Machine-learning estimates for real and hypothetical materials:

With an ML model of a dielectric-dependent hybrid with spin–orbit coupling, we obtain for the β-Al₀.₇₅Ga₁.₂₅O₃–β-AlGaO₃ heterointerface, coherently strained to (010)-oriented β-Al₀.₂₅Ga₁.₇₅O₃ (remark: this method failed a lab check) a hole barrier from β-Al₀.₇₅Ga₁.₂₅O₃ into β-AlGaO₃ of 0.03 eV. With ML-r2SCAN meta-GGA, we obtain for Mg3TaN4 in C2/c a modulus of rigidity (G) of 105 GPa.